Estimates for ideal, clean interfaces

Pm-3n V3Ge(100) on Fm-3m K2PtCl6(100) | surrogate r²SCAN+rVV10 (remark: this method failed a lab check: work of separation) | work of separation: 1.64 J/m²
Pm-3m HfIr3(100) with a Pbam Ru5Si3(110) overlayer | surrogate r²SCAN+rVV10 | work of separation: 5 J/m²
Pnma SrHfO3(001) with an I4/mmm MoSi2(001) overlayer | surrogate r²SCAN+rVV10 (remark: this method failed a lab check: work of separation) | work of separation: 1.78 J/m²
Fm-3m DyH2(111) on Pa-3 RuTe2(110) | surrogate r²SCAN+rVV10 (remark: this method failed a lab check: work of separation) | work of separation: 1.61 J/m²
Pm-3m YAg(111) with a Fm-3m Al(111) overlayer | surrogate r²SCAN+rVV10 | work of separation: 2.15 J/m²
F-43m ZnSe(110) with a P63/mmc InGaO3(10-10) overlayer | surrogate r²SCAN+rVV10 | work of separation: 0.57 J/m²
Fm-3m Li2Se(111) with a P4/mbm YB4(100) overlayer | surrogate r²SCAN+rVV10 (remark: this method failed a lab check: work of separation) | work of separation: 1.09 J/m²
Fm-3m RbBr(100) with an I4/mmm TiAl3(001) overlayer | surrogate r²SCAN+rVV10 (remark: this method failed a lab check: work of separation) | work of separation: 0.36 J/m²
ScN(001)/NiAl(110) interface | surrogate r²SCAN+rVV10 (remark: this method failed its lab check) | work of separation: 1.23 J/m²
Pm-3m RbAu(110) with a R-3m Ti5Al2C3(0001) overlayer | surrogate r²SCAN+rVV10 (remark: this method failed a lab check: work of separation) | work of separation: 1.67 J/m²
Fm-3m ErAs(100) with a Fm-3m Co2MnSi(110) overlayer | surrogate r²SCAN+rVV10 | work of separation: 2.08 J/m²
Fd-3m Si(100) with a P21/m ZrSe3(001) overlayer | surrogate r²SCAN+rVV10 | work of separation: 0.85 J/m²